Crystal	Symmetry	Case	Method	Formation energy [eV]
SrZrGe<sub>2</sub>O<sub>7</sub>	Cmcm	neutral germanium vacancy defect, μ_Ge at the Ge-rich limit	ML-DFT-r2SCAN	9.4
Gd<sub>5</sub>O<sub>4</sub>(AsO<sub>4</sub>)<sub>2</sub>	C2	neutral gadolinium vacancy defect, μ_Gd at the Gd-rich limit	ML-r2SCAN+U	10.7
Hf<sub>4</sub>Pt<sub>3</sub>Ir<sub>9</sub>	P-6m2	neutral platinum vacancy defect, μ_Pt at the Pt-rich limit	ML-DFT-r2SCAN	2.3
CoTaSe<sub>2</sub>	P2<sub>1</sub>/c	neutral cobalt vacancy defect, μ_Co at the Co-rich limit	ML-r2SCAN+rVV10	0.5
ordered Fe<sub>4</sub>Si<sub>0.75</sub>Sn<sub>2.25</sub>Ru	P-43m	neutral iron vacancy defect, μ_Fe at the Fe-rich limit	ML-DFT-r2SCAN	-0.4
Sr<sub>3</sub>Si<sub>6</sub>O<sub>9</sub>N<sub>4</sub>	P3	neutral nitrogen vacancy defect, μ_N at the N-rich limit	ML-DFT-r2SCAN	5.9
MnInGa	P6<sub>3</sub>/mmc	neutral manganese vacancy defect, μ_Mn at the Mn-rich limit	ML-DFT-r2SCAN	0.4
Ba(ClO<sub>3</sub>)<sub>2</sub>	Fdd2	neutral oxygen vacancy defect, μ_O at the O-rich limit	ML-DFT-r2SCAN	1.3
VOF	P2<sub>1</sub>/c	neutral vanadium vacancy defect, μ_V at the V-rich limit	ML-r2SCAN+U	4.8
MgAl<sub>4</sub>S<sub>7</sub>	R-3	neutral sulfur vacancy defect, μ_S at the S-rich limit	ML-DFT-r2SCAN	3.3
Pb2Nb2O7	C2/m	neutral O vacancy, O-rich	ML-DFT-r2SCAN	4.8
Sc<sub>12</sub>Si<sub>2</sub>GeRh<sub>9</sub>	Cmm2	neutral scandium vacancy defect, μ_Sc at the Sc-rich limit	ML-DFT-r2SCAN	1.6